Machine-learning estimates, not calculations

## diamond cubic Si, Li_Si-Cr_i complex
ML-HSE06 results
binding energy (positive if they attract) (Fermi level at the valence band's top): 1.59 eV

## alpha-SnO [P4/nmm], B on Sn's site next to S on O's site
ML-HSE06 results
binding energy (positive if they attract) (B_Sn(-1) + S_O(0) → B_Sn–S_O(-1)): 0.52 eV

## 4H-SiC, Al_C-Nb_Si complex
ML-predicted HSE06 results
remark: shallow levels aren't counted
transition level above valence band (0/-1): 2.56 eV

## beta-Si3N4, S_N-V_Si complex
ML-predicted HSE06 results
binding energy (positive if they attract) (Fermi level at mid-gap): 4.26 eV

## baddeleyite-type HfO2, Fe_Hf-O_i complex
ML-estimated HSE06 results
binding energy (positive if they attract) (Fe_Hf(-1) + O_i(-2) → Fe_Hf–O_i(-3)): -0.11 eV

## h-BN [P6_3/mmc], Ga_B-O_i complex
ML-estimated HSE06 results
remark: shallow levels aren't counted
transition level above valence band (0/-2): 3.01 eV

## monoclinic ZrO2, C_Zr-Si_O complex
surrogate HSE06 results
remark: shallow levels aren't counted
transition level above valence band (+4/+2): 2.78 eV

## hexagonal GeO2, K_Ge-N_O complex
ML-estimated HSE06 results
remark: shallow levels aren't counted
transition level above valence band (+1/0): 1.77 eV

## fluorite CeO2, Sn_Ce-Cu_i complex
ML-predicted HSE06 results
binding energy (positive if they attract) (Sn_Ce(+1) + Cu_i(+2) → Sn_Ce–Cu_i(+3)): 0.52 eV

## HfZrO4 [Pc], Ta on Zr's site next to W on Hf's site, an ordered alloy
estimated HSE06 results
remark: shallow levels aren't counted
transition level above valence band (+2/+1): 3.33 eV

## zinc-blende ZnS, Hf_Zn-Ti_Zn complex
ML-estimated HSE06 results
remark: shallow levels aren't counted
transition level above valence band (+3/+2): 1.14 eV

## alpha-Al2O3 [R-3c], Hf_Al-W_Al complex
estimated HSE06 results
binding energy (positive if they attract) (Hf_Al(+1) + W_Al(-1) → Hf_Al–W_Al(0)): 1.59 eV